Machine-learning estimates, not calculations

Q: What does estimated hybrid DFT (HSE06) give for the Ti_Al–As_N pair in wurtzite AlN (remark: shallow levels aren't counted)?
A: The transition level above valence band (+4/+3) is 0.03 eV.

Task: estimate the surrogate hybrid DFT (HSE06) result for the Beᵢ–Ni_Sc pair in cubic Sc₂O₃.
Answer: binding energy (positive if they attract) (Fermi level at the conduction band's bottom) 1.25 eV

Task: estimate the ML-hybrid DFT (HSE06) result for the Zn_Al–Hf_Al pair in θ-Al₂O₃ (space group C2/m).
Answer: binding energy (positive if they attract) (between neutral defects) 5.36 eV

Task: estimate the estimated hybrid DFT (HSE06) result for Ti on Ga's site next to interstitial Cu in β-Ga2O3 (space group C2/m) (remark: shallow levels aren't counted).
Answer: transition level above valence band (+1/-1) 4.11 eV